Surrogate-model predictions

crystal  symmetry  case  method  remark  result
m-hafnium oxide  -  N(i)–Li(i) center  surrogate hybrid DFT (HSE06)  shallow levels aren't counted  transition level (0/2-) above Ev 3.43 eV
zinc-blende ZnTe  -  Mo(i) migration, q = 0  ML-DFT (r2SCAN)  -  migration barrier 0.75 eV
ordered Hf0.5Zr0.5O2  Pc  P(Hf)–Be(Hf) center, chemically ordered alloy  estimated hybrid DFT (HSE06)  -  binding energy for Be(Hf)[2-] + P(Hf)[+] ⇌ (Be(Hf)–P(Hf))[-] (> 0 is attractive) 0.94 eV
c-boron nitride  -  H(i)–Ti(B) center  estimated hybrid DFT (HSE06)  -  binding energy for Ti(B)[0] + H(i)[0] ⇌ (Ti(B)–H(i))[0] (> 0 is attractive) 2.44 eV
monoclinic gallium oxide  -  Ta(Ga)–Hf(Ga) center  ML-hybrid DFT (HSE06)  shallow levels aren't counted  triple donor level (3+/2+) above Ev 2.97 eV
BAs  F-43m  N migration by the interstitial mechanism, zinc-blende, charge 0  ML-hybrid DFT (HSE06)  -  migration barrier 1.42 eV
wurtzite aluminum nitride  P63mc  Al(i)–La(Al) center  ML-hybrid DFT (HSE06)  -  binding energy for neutral defects (> 0 is attractive) 0.75 eV
baddeleyite (zirconia)  -  Y(Zr)–W(Zr) center  ML-predicted hybrid DFT (HSE06)  -  binding energy for EF at midgap (> 0 is attractive) 0.58 eV
beta-silicon nitride  -  Fe(i)–Sn(Si) center  ML-estimated hybrid DFT (HSE06)  shallow levels aren't counted  double acceptor level (-/2-) below Ec 1.39 eV
bixbyite yttrium oxide  -  Ni(i)–P(O) center  surrogate hybrid DFT (HSE06)  shallow levels aren't counted  acceptor ionization energy (0/-) 3.54 eV
SiC  P63mc  Ta migration by the interstitial mechanism, 4H, charge +2  estimated hybrid DFT (HSE06)  -  migration barrier 2.27 eV
cuprite (cuprous oxide)  -  Be(i)–Ga(Cu) center  surrogate hybrid DFT (HSE06)  -  binding energy for EF at the VBM (> 0 is attractive) -1.76 eV